| compound | space group | method | energy of formation [eV per atom] |
|---|---|---|---|
| TlRbK2Br6 | No. 225 | ML-r2SCAN+rVV10 | -1.39 |
| DyPS4 | No. 58 | ML-r²SCAN | -1.21 |
| Rh3Ir2Pt3 | Immm | ML-r²SCAN | -0.01 |
| Co4Nb3ZrMg2N2 | No. 47 | ML-r²SCAN | -0.51 |
| Na2Cu3Zn(PO4)3F | P21/m | ML-r2SCAN+U | -2.07 |
| Pt2Ir3P2 | No. 47 | ML-r2SCAN+rVV10 | -0.33 |
| Li2Zr2UNbS10 | P2/m | ML-r²SCAN | -1.53 |
| Mn6Mo6P7 | No. 12 | ML-r²SCAN | -0.53 |
| Sc2ZnSiGe4O14 | Immm | ML-r²SCAN | -2.39 |
| Np2CsK3S6 | No. 12 | ML-r2SCAN+rVV10 | -1.77 |
| NpLiF4 | No. 15 | ML-r2SCAN+rVV10 | -3.81 |
| LiGeO2 | Pccn | ML-r2SCAN+U | -1.91 |